ML estimates for possibly hypothetical materials (not first-principles results).

[an ML model of a dielectric-dependent hybrid + SOC] β-Al0.75Ga1.25O3/β-AlGaO3 on β-Al0.75In0.25GaO3(010) (remark: this method failed a lab check): ΔEv (β-Al0.75Ga1.25O3 relative to β-AlGaO3) = 0.03 eV
[an ML model of a dielectric-dependent hybrid + SOC] Ca0.5Pb0.5TiO3/KTaO3 on LaGaO3(001) (remark: this method failed a lab check): ΔEv (Ca0.5Pb0.5TiO3 relative to KTaO3) = 1.56 eV
[an ML model of a dielectric-dependent hybrid + SOC] PbTiO3/PbSnO3 on SrTiO3(001) (remark: this method failed a lab check): ΔEv (PbTiO3 relative to PbSnO3) = 0.59 eV
[an ML model of a dielectric-dependent hybrid + SOC] β-YLuO3–β-Ga2O3 heterointerface on β-Al0.5In0.25Ga1.25O3(001) (remark: this method failed a lab check): ΔEv (β-YLuO3 relative to β-Ga2O3) = 0.56 eV
[an ML model of a dielectric-dependent hybrid + SOC] β-In0.5Al1.5O3–β-AlGa0.75In0.25O3 heterointerface on β-Al0.75Ga1.25O3(001) (remark: this method failed a lab check): ΔEv (β-Al1.5In0.5O3 relative to β-AlIn0.25Ga0.75O3) = -0.08 eV
[an ML model of a dielectric-dependent hybrid + SOC] LaGa0.5Sc0.5O3/NaTaO3 on PbTiO3(001) (remark: this method failed a lab check): ΔEv (LaGa0.5Sc0.5O3 relative to NaTaO3) = 0.17 eV
[an ML model of a dielectric-dependent hybrid + SOC] BaTiO3–BaTi0.25Hf0.75O3 heterointerface on KTaO3(001) (remark: this method failed a lab check): ΔEv (BaTiO3 relative to BaHf0.75Ti0.25O3) = 0.53 eV
[an ML model of a dielectric-dependent hybrid + SOC] β-Ga1.75In0.25O3–β-AlGa0.75In0.25O3 heterointerface on β-Al0.25Ga1.75O3(−201) (remark: this method failed a lab check): ΔEv (β-In0.25Ga1.75O3 relative to β-AlIn0.25Ga0.75O3) = 0.20 eV
[an ML model of a dielectric-dependent hybrid + SOC] PbSnO3–KTaO3 heterointerface on BaTiO3(001) (remark: this method failed a lab check): ΔEv (PbSnO3 relative to KTaO3) = 0.58 eV
[an ML model of a dielectric-dependent hybrid + SOC] β-Al1.5Ga0.5O3/β-Ga2O3 on β-Al0.25Ga1.75O3(001) (remark: this method failed a lab check): ΔEv (β-Al1.5Ga0.5O3 relative to β-Ga2O3) = -0.26 eV
[an ML model of a dielectric-dependent hybrid + SOC] PbSnO3–BaTi0.25Zr0.75O3 heterointerface on Ba0.5Sr0.5Zr0.75Sn0.25O3(001) (remark: this method failed a lab check): ΔEv (PbSnO3 relative to BaZr0.75Ti0.25O3) = 0.55 eV
[an ML model of a dielectric-dependent hybrid + SOC] LaAl0.5Sc0.5O3/KTaO3 on YScO3(001) (remark: this method failed a lab check): ΔEv (LaAl0.5Sc0.5O3 relative to KTaO3) = 0.08 eV
[an ML model of a dielectric-dependent hybrid + SOC] β-In0.5Al0.5GaO3–β-Ga0.5Al1.5O3 heterointerface on β-Al0.5Ga1.5O3(010) (remark: this method failed a lab check): ΔEv (β-Al0.5In0.5GaO3 relative to β-Al1.5Ga0.5O3) = 0.41 eV
[an ML model of a dielectric-dependent hybrid + SOC] BaGe0.5Hf0.5O3–SrSn0.5Zr0.5O3 heterointerface on KTaO3(001) (remark: this method failed a lab check): ΔEv (BaHf0.5Ge0.5O3 relative to SrZr0.5Sn0.5O3) = 0.37 eV
[an ML model of a dielectric-dependent hybrid + SOC] BaTi0.75Zr0.25O3–SrHf0.25Zr0.75O3 heterointerface on Ca0.5Pb0.5HfO3(001) (remark: this method failed a lab check): ΔEv (BaZr0.25Ti0.75O3 relative to SrZr0.75Hf0.25O3) = 0.65 eV
[an ML model of a dielectric-dependent hybrid + SOC] PbZrO3–AgNbO3 heterointerface on GdScO3(001) (remark: this method failed a lab check): ΔEv (PbZrO3 relative to AgNbO3) = 0.10 eV
[an ML model of a dielectric-dependent hybrid + SOC] KTaO3–Pb0.5Ca0.5ZrO3 heterointerface on BiIn0.75Lu0.25O3(001) (remark: this method failed a lab check): ΔEv (KTaO3 relative to Ca0.5Pb0.5ZrO3) = -0.82 eV
[an ML model of a dielectric-dependent hybrid + SOC] PbSnO3–LaInO3 heterointerface on LaGa0.25Sc0.75O3(001) (remark: this method failed a lab check): ΔEv (PbSnO3 relative to LaInO3) = 0.38 eV
[an ML model of a dielectric-dependent hybrid + SOC] β-Ga1.75Al0.25O3–β-Ga2O3 heterointerface on β-Al1.5In0.25Ga0.25O3(−201) (remark: this method failed a lab check): ΔEv (β-Al0.25Ga1.75O3 relative to β-Ga2O3) = -0.04 eV
[an ML model of a dielectric-dependent hybrid + SOC] PbSn0.5Hf0.5O3–KTaO3 heterointerface on BaSnO3(001) (remark: this method failed a lab check): ΔEv (PbHf0.5Sn0.5O3 relative to KTaO3) = 0.50 eV
[an ML model of a dielectric-dependent hybrid + SOC] β-Al0.5In0.25Ga1.25O3–β-Al1.25In0.25Ga0.5O3 heterointerface on β-Al1.25In0.5Ga0.25O3(001) (remark: this method failed a lab check): ΔEv (β-Al0.5In0.25Ga1.25O3 relative to β-Al1.25In0.25Ga0.5O3) = 0.30 eV
[an ML model of a dielectric-dependent hybrid + SOC] SrGeO3–BiY0.75Al0.25O3 heterointerface on NaNbO3(001) (remark: this method failed a lab check): ΔEv (SrGeO3 relative to BiAl0.25Y0.75O3) = -1.16 eV
[an ML model of a dielectric-dependent hybrid + SOC] β-AlGaO3/β-Al1.5In0.25Ga0.25O3 on β-Al1.25Ga0.75O3(010) (remark: this method failed a lab check): ΔEv (β-AlGaO3 relative to β-Al1.5In0.25Ga0.25O3) = 0.19 eV
[an ML model of a dielectric-dependent hybrid + SOC] β-Al1.25In0.5Ga0.25O3/β-Ga2O3 on β-In2O3(001) (remark: this method failed a lab check): ΔEv (β-Al1.25In0.5Ga0.25O3 relative to β-Ga2O3) = -0.21 eV